README: all listed values are machine-learned estimates of what the stated method would give and should not be cited as calculations or measurements. Some random noise has been added.

For nitrogen occupying one Si site in the interfacial region of Pb/SiGe(110) (remark: an idealized interface), the ML-predicted r2SCAN interface segregation energy (lowest-energy interface site minus semiconductor bulk site) is -1.5 eV.
Turning to the B_Ge–Ag_Ge complex in zinc-blende Si0.5Ge0.5 (chemically ordered alloy), the ML-predicted HSE06 pair binding energy (energy released on pairing) for neutral pair from neutral constituents amounts to 0.47 eV.
[ML-predicted HSE06] The total binding energy (neutral cluster relative to all its separate neutral parts, positive if bound) for the Si3TeV cluster in α-Ge is about 3.0 eV.
The value we adopt for the ML-predicted r2SCAN interface segregation energy (lowest-energy interface site minus semiconductor bulk site) of an interstitial carbon atom placed at the IrGe (MnP type)-on-Ge(110) interface (remark: an idealized interface) is -2.07 eV.
The ML-predicted r2SCAN+rVV10 prediction for the work of adhesion (energy per area to part the interface into relaxed surfaces, leaving the impurity where the energy is lower) of Ga(010)/CaTiO₃(001) (orthorhombic perovskite structure) with fluorine at a dose of 1.2e15 cm^-2 between film and substrate (remark: this method failed a lab check: a work of adhesion's change between two substrates) is 1.4 J/m^2.
For Pd(001) on CdF₂(111) (fluorite structure) with 2.4 atoms of hydrogen per square nanometre trapped beneath the film (remark: not checked against measurements), the ML-predicted r2SCAN separation energy per unit area (after relaxation, impurity kept on the side that minimizes the energy) is about 0.8 J/m^2.
The predicted work of separation for an interface holding boron at an areal density of 7.4 nm^-2 between In(101) and LaGaO₃(120) (orthorhombic perovskite structure) (remark: not checked against measurements), using ML-predicted r2SCAN, is 0.5 J/m^2.
For the segregation energy for an extra zirconium atom between lattice sites located at the Si(111)/Rh₂Si (Co2Si type) boundary (remark: an idealized interface), the ML-predicted r2SCAN value is -3.4 eV.
ML-predicted HSE06 puts the binding energy (positive if they attract) (between neutral defects) for C on Si's site next to interstitial Fe in diamond cubic Si (Fd-3m) at about 0.4 eV.
Q: What is the ML-predicted HSE06 binding energy of the complex (energy released on pairing) for neutral defects for B on Si's site next to Bi on Si's site in zinc-blende SiGe (F-43m, an ordered alloy)? A: 1.6 eV.
Question: For TaC (rock salt) on Si(100) with substitutional magnesium at the interface (remark: an idealized interface), what is the dopant segregation energy in ML-predicted r2SCAN? Answer: -3.4 eV.
The ML-predicted r2SCAN prediction for the work of adhesion (energy per area to part the interface into relaxed surfaces, leaving the impurity where the energy is lower) of the Ca(111)/ScB₂(10-11) (aluminium diboride structure) interface after the addition of 9.6e14 oxygen atoms per square centimetre (remark: not checked against measurements) is 1.21 J/m^2.
